Properties predicted by machine learning for materials that may not exist (not simulated directly)

According to ML-r2SCAN+rVV10 with HSE06 band edges, cubic CuI(110) deposited on monoclinic ScTaO4(010) has a conduction band offset Ec(CuI) − Ec(ScTaO4) of -0.05 eV.

At the ML-r2SCAN+rVV10 with HSE06 band edges level, tetragonal CaO2(001) deposited on monoclinic Y2MoO6(010), fit 2 shows a conduction band offset Ec(CaO2) − Ec(Y2MoO6) of 2.42 eV.

According to ML-r2SCAN+rVV10 with HSE06 band edges, triclinic Bi4O7(010) deposited on cubic ScPdSb(110) has a conduction band offset Ec(Bi4O7) − Ec(ScPdSb) of -0.07 eV.

At the ML-r2SCAN+rVV10 with HSE06 band edges level, orthorhombic ZnSb(001) deposited on TiO2(112) [I4_1/amd] shows a conduction band offset Ec(ZnSb) − Ec(TiO2) of 0.37 eV.

According to ML-r2SCAN+rVV10 with HSE06 band edges, rhombohedral CuAlO2(01-12) deposited on matlockite-type BaHBr(001) has a conduction band offset Ec(CuAlO2) − Ec(BaHBr) of -0.07 eV.

According to ML-r2SCAN+rVV10 with HSE06 band edges, cubic CdSe(110) deposited on orthorhombic Ag3PSe4(010) has a conduction band offset Ec(CdSe) − Ec(Ag3PSe4) of -0.24 eV.

At the ML-r2SCAN+rVV10 with HSE06 band edges level, Ibam Na3AgO2(001) on Fm-3m MgSe(100) shows a conduction band offset Ec(Na3AgO2) − Ec(MgSe) of -0.40 eV.

At the ML-r2SCAN+rVV10 with HSE06 band edges level, rhombohedral SrCN2(11-20) deposited on tetragonal Bi2O2Te(103) shows a conduction band offset Ec(SrCN2) − Ec(Bi2O2Te) of 2.89 eV.

At the ML-r2SCAN+rVV10 with HSE06 band edges level, tetragonal SrCu2O2(100) deposited on tetragonal SnO2(110) shows a conduction band offset Ec(SrCu2O2) − Ec(SnO2) of 2.63 eV.

At the ML-r2SCAN+rVV10 with HSE06 band edges level, hexagonal LaSeF(0001) deposited on α-Li3N(10-10) shows a conduction band offset Ec(LaSeF) − Ec(Li3N) of -0.73 eV.

According to ML-r2SCAN+rVV10 with HSE06 band edges, rhombohedral IrF3(0001) deposited on rhombohedral KErTe2(10-14) (remark: 4f levels left out) has a conduction band offset Ec(IrF3) − Ec(KErTe2) of 0.50 eV.

According to ML-r2SCAN+rVV10 with HSE06 band edges, orthorhombic CdP2(100) deposited on cubic NaCl(100) has a conduction band offset Ec(CdP2) − Ec(NaCl) of -1.34 eV.

At the ML-r2SCAN+rVV10 with HSE06 band edges level, trigonal BaSb2O6(11-20) deposited on cubic Rb2Te(111) shows a conduction band offset Ec(BaSb2O6) − Ec(Rb2Te) of -0.48 eV.

According to ML-r2SCAN+rVV10 with HSE06 band edges, cubic Rb2PbCl6(111) deposited on rock-salt PbPo(110) has a conduction band offset Ec(Rb2PbCl6) − Ec(PbPo) of -0.36 eV.

At the ML-r2SCAN+rVV10 with HSE06 band edges level, calcium ferrite-type SrIn2O4(100) deposited on tetragonal InGaP2(001) [zincblende (100)] shows a conduction band offset Ec(SrIn2O4) − Ec(InGaP2) of -0.53 eV.

At the ML-r2SCAN+rVV10 with HSE06 band edges level, tetragonal CdSnAs2(110) deposited on triclinic Te3SeO8(001) shows a conduction band offset Ec(CdSnAs2) − Ec(Te3SeO8) of -1.31 eV.